Rough figures, taken from calculations and perturbed at random

Compound  Space group  Case  Theory  Ε(0/-1) above the valence band maximum [eV]
HfO2  Pca21  La replacing a Hf atom next to Zr on the Hf site  approximate HSE06  0.79